- amorphous Ag₂₁Si₃₂Se₄₇ (at.%): ML-r²SCAN (remark: a learned potential made the glass) static dielectric constant 12.7
- amorphous Ti69Ta31 oxide: ML-r²SCAN (remark: a learned potential made the glass) static dielectric constant 26.6